# Approximate values from a learned model for possibly hypothetical materials (not simulated directly)

Calculations on MgZn₉Ag₂Pd₆ intermetallic in P3m1, trigonal with ML-r²SCAN yield a predicted E_g of 0.00 eV.